* TiAu3 in Pm-3m, (111) surface: ML-r²SCAN E<sub>vac</sub> − E<sub>F</sub> 4.68 eV
* PtSn/ZnSe(110): ML-r²SCAN energy per unit interface area 1.07 J m⁻²
* Lu<sub>2</sub>OS<sub>2</sub> in #14: ML-r²SCAN m<sub>e</sub>* 2.39 m_0
* YScTe<sub>3</sub> in #87, H interstitial defect: an ML model of the study of a defect (r2SCAN, against HSE06's band edges) (remark: further charges may be stable) defect formation energy at mid-gap under the most favorable growth conditions 1.59 eV
* Sc<sub>2</sub>IrGa<sub>5</sub>(110) in #139: ML-r²SCAN E<sub>vac</sub> − E<sub>F</sub> 4.12 eV
* Fe<sub>2</sub>IrAl(110) in #225: ML-r²SCAN E<sub>vac</sub> − E<sub>F</sub> 4.83 eV
* Ag(111) on a Sr<sub>2</sub>Si(100) substrate, lattice match 2: ML-r2SCAN+rVV10 with HSE06 band edges (remark: this method failed a lab check) barrier height Φ<sub>Bn</sub> 0.38 eV
* K<sub>2</sub>CuBr<sub>3</sub> in #62: ML-r2SCAN+rVV10 (remark: without LO-TO splitting) top zone-centre optical mode 174 cm⁻¹
* amorphous Si65Sc35 oxide: ML-r2SCAN+rVV10 (remark: a learned potential made the glass) mass density (ρ) 2.75 g/cc
* HfTaN<sub>2</sub> in #57, neutral N monovacancy, N-rich growth conditions: ML-r²SCAN formation energy E<sub>f</sub> 2.99 eV
* Co2Rh in Cmcm: ML-r²SCAN ΔE<sub>f</sub> 0.01 eV per atom
* bilayer TaNiS<sub>3</sub>: ML-r2SCAN+rVV10 (remark: this method failed a lab check) W<sub>sep</sub> 0.342 J m⁻²
* La<sub>5</sub>Zn<sub>4</sub>In in #123: ML-r²SCAN estimated bandgap 0.00 eV
* amorphous S<sub>40</sub>Ge<sub>32</sub>Sb<sub>28</sub>: ML-r2SCAN+rVV10 (remark: a learned potential made the glass) modulus of elasticity 31.7 GPa
* CaZr3C2N2 in P-4m2: ML-r²SCAN ΔE<sub>f</sub> -1.32 eV per atom
* Ca<sub>2</sub>Ge(001) grown on cubic ZrO<sub>2</sub>(111): ML-r2SCAN+rVV10 with HSE06 band edges hole barrier from Ca<sub>2</sub>Ge into ZrO<sub>2</sub> 4.45 eV
* Re<sub>4</sub>AuAlSi<sub>4</sub>(11-20) in #160: ML-r²SCAN surface energy γ 2.15 J m⁻²
* Zr2Zn2Sn in P-31m, neutral Zn vacancy, Zn-rich: ML-r²SCAN formation energy E<sub>f</sub> 1.40 eV
* Mo<sub>3</sub>Cd/a-Al<sub>2</sub>O<sub>3</sub> gate stack: ML-r²SCAN (remark: a learned potential made the glass) W<sub>sep</sub> (unrelaxed) 1.01 J m⁻²
* Ag$_2$CeTl$_2$S$_4$ in C2/m: ML-HSE06 optical dielectric constant 7.71
* Ba3Ga6Sn7O10 in R3: ML-HSE06 estimated bandgap 0.99 eV
* KNb12C8Ge8 in Pmmm, (010) surface: an ML model of the study of adsorption in HSE06 (starting from r2SCAN's structures) CO adsorption energy (HSE06) -0.31 eV
* Mg2In6Sn in Imm2: ML-r²SCAN K<sub>0</sub> 42.2 GPa
* amorphous B<sub>2</sub>O<sub>3</sub>-SiO<sub>2</sub>-CaO (molar ratio 27.4:42:30.6): ML-r2SCAN+rVV10 (remark: a learned potential made the glass) mass density (ρ) 2.43 g/cc